{"formula": "SrAg4Ga4", "sg": "I4/m", "xc": "ML-r2SCAN", "(ρλ)_max (worst transport axis) [×10⁻¹⁶ Ω m²]": 34.3}
{"formula": "rhombohedral Co9AlLa2", "sg": "R-3m, no. 166", "xc": "ML-r2SCAN", "(ρλ)_max (worst transport axis) [×10⁻¹⁶ Ω m²]": 23.1}
{"formula": "orthorhombic Mg6Rh", "sg": "Cmcm, no. 63", "xc": "ML-r2SCAN", "(ρλ)_max (worst transport axis) [×10⁻¹⁶ Ω m²]": 18.4}
{"formula": "hexagonal AlRuFeBa", "sg": "P-6m2, no. 187", "xc": "ML-r2SCAN", "(ρλ)_max (worst transport axis) [×10⁻¹⁶ Ω m²]": 99}
{"formula": "monoclinic AuAl11Mg17", "sg": "Cm, no. 8", "xc": "ML-r2SCAN", "(ρλ)_max (worst transport axis) [×10⁻¹⁶ Ω m²]": 23.4}
{"formula": "trigonal Cr2V6La3Ra", "sg": "P3m1, no. 156", "xc": "ML-r2SCAN", "(ρλ)_max (worst transport axis) [×10⁻¹⁶ Ω m²]": 70}
{"formula": "orthorhombic AlZnPd2La2", "sg": "Ibam, no. 72", "xc": "ML-r2SCAN", "(ρλ)_max (worst transport axis) [×10⁻¹⁶ Ω m²]": 32.0}
{"formula": "monoclinic AlHfY4", "sg": "C2/m, no. 12", "xc": "ML-r2SCAN", "(ρλ)_max (worst transport axis) [×10⁻¹⁶ Ω m²]": 42.3}
{"formula": "trigonal RhLa2Ge6", "sg": "P-3m1, no. 164", "xc": "ML-r2SCAN", "(ρλ)_max (worst transport axis) [×10⁻¹⁶ Ω m²]": 29.0}
{"formula": "orthorhombic Zr9Zn3Co7Ge2Au3", "sg": "Pmm2, no. 25", "xc": "ML-r2SCAN", "(ρλ)_max (worst transport axis) [×10⁻¹⁶ Ω m²]": 73}
{"formula": "tetragonal InCo2CrO", "sg": "P-4m2, no. 115", "xc": "ML-r2SCAN", "(ρλ)_max (worst transport axis) [×10⁻¹⁶ Ω m²]": 44.3}
{"formula": "tetragonal MgSc2Ge2", "sg": "P4/mbm, no. 127", "xc": "ML-r2SCAN", "(ρλ)_max (worst transport axis) [×10⁻¹⁶ Ω m²]": 38.1}